In0.8125Al0.1875As0.1875Sb0.8125/In0.5625Al0.4375Sb heterojunction, pseudomorphic on In0.5Ga0.5Sb(001) by ML-HSE06 + spin-orbit coupling (remark: this method failed a lab check) -> hole barrier from the first layer into the second 0.06 eV
(10-17) rhombohedral Sc4Au3Al surface (R-3m, #166) by ML-r²SCAN+rVV10 -> work function 3.56 eV
WS2 monolayer in contact with Sb(0001) by ML-r²SCAN+rVV10 with HSE06 band edges (remark: this method failed a lab check) -> electron barrier 0.40 eV
monoclinic Ba5GeN2 (P21/m, #11) by ML-DFT-r2SCAN -> resistivity at 300 K 178 μΩ cm
InP channel with an a-Ge0.9P0.1O2.05 dielectric by ML-r²SCAN with hybrid band edges (remark: a learned potential made the glass; this method failed a lab check) -> electron barrier 1.75 eV
(11-2) monoclinic CaP3O8 surface (C2/m, #12) by an ML model of the study of adsorption in HSE06 (starting from r²SCAN's structures) -> adsorption energy of O by HSE06 2.30 eV
non-crystalline P20.2Ti8Nb1.5O70.3 by ML-r²SCAN with HSE06's shift (remark: a learned potential made the glass; this method failed a lab check) -> predicted Tauc gap 4.17 eV
Ir(001) in contact with Na2O(111) by ML-r²SCAN+rVV10 with HSE06 band edges -> electron barrier 2.59 eV
trigonal Sc2NbN3 (P-3m1, #164) by ML-DFT-r2SCAN -> plasma frequency 4.92 eV
AgZn2InSe4 (Pc), (10-3) surface, from the bulk band edges by ML-r²SCAN+rVV10 -> ionization potential 5.73 eV
BaTiO3/LaGaO3 heterojunction, pseudomorphic on LaAl0.75In0.25O3(001) by an ML model of a dielectric-dependent hybrid + spin-orbit coupling (remark: this method failed a lab check) -> electron barrier from the first layer into the second 2.17 eV
Mg2GeSe4 (Pnma), I on Se's site by ML-r²SCAN with HSE06 band edges (remark: further charges may be stable) -> transition level above valence band (0/-1) 1.94 eV